Surrogate-model predictions

Task: estimate the estimated HSE06 result for the -2 state of Mo_Si bound to a nearest-neighbour Si vacancy in SiC [F-43m] (3C).
Answer: diffusion barrier 4.31 eV

Task: estimate the surrogate r2SCAN result for the +6 state of interstitial Mo in Al2O3 (corundum).
Answer: migration barrier 4.76 eV

Task: estimate the ML-r2SCAN result for C(i)(0) in AlN [P63mc] (wurtzite).
Answer: migration enthalpy 2.07 eV

Task: estimate the ML-estimated r2SCAN result for interstitial C carrying total charge +4 in ZrO2 [P42/nmc] (tetragonal).
Answer: kinetic barrier to long-range diffusion 1.37 eV

Q: What does ML-estimated HSE06 give for C_i in the -2 charge state in SiO2 [P3221] (α-quartz)?
A: The migration barrier is 2.08 eV.

Task: estimate the ML-estimated r2SCAN result for Zr_Si–V_Si pair in TiSi2 (C54).
Answer: rate-limiting migration barrier 1.51 eV

Task: estimate the estimated r2SCAN result for Cr atom at an interstitial site carrying total charge +1 in TiO2 [I41/amd] (anatase).
Answer: hopping barrier for long-range diffusion 0.88 eV

Task: estimate the estimated HSE06 result for P on O moving with a neighbouring V_O in the +1 charge state in Y2O3 (bixbyite).
Answer: migration barrier 1.97 eV

Task: estimate the estimated r2SCAN result for Br_i, q = +3 in YF3 (orthorhombic).
Answer: energy barrier for diffusion (excluding formation) 1.6 eV

Task: estimate the surrogate r2SCAN result for the +3 state of Lu_int in In0.5Ga0.5As, with In and Ga in alternate (001) planes (the real alloy is mostly random).
Answer: migration barrier 1.39 eV

Q: What does ML-estimated HSE06 give for Fe interstitial with charge +2 in β-Si3N4?
A: The energy barrier for diffusion (excluding formation) is 0.41 eV.

Q: What does ML-estimated HSE06 give for La on Y moving with a neighbouring V_Y in charge state -3 in YOF [R-3m] (rhombohedral)?
A: The migration barrier is 3.08 eV.